Within ML-r2SCAN, KYZn4P4 [P-3m1] is found to have a bulk modulus B of 61 GPa.
SbGaP2 [I-42d] was studied in ML-r2SCAN, where its total infrared absorption intensity equals 901 km/mol.
Within ML-r2SCAN, monoclinic Rb2TeO4 [C2/m] is found to have a C12 of 20 GPa.
Within ML-r2SCAN shifted to the HSE06 gap, orthorhombic CsNaTiF6 [Pbcm] is found to have an estimated offset of the absorption onset above the band gap of 0.049 eV.
monoclinic Sr3ScAlO6 [C2/m] (at 300 K) was studied in ML-r2SCAN+U, where its median mean free path of heat carriers equals 22.5 nm.
triclinic PuP2O9 [P-1] was studied in ML-r2SCAN, where its bandgap calculated with spin–orbit coupling (SOC) equals 1.39 eV.
Within ML-r2SCAN, monoclinic CaCe2YS4 [P2/m] is found to have an average sound speed v_avg of 3.47 km s⁻¹.
Within ML-r2SCAN, orthorhombic La2Co5Si2NiP8 [Cmcm] is found to have a solar absorptance at zero transmittance of 50.7 %.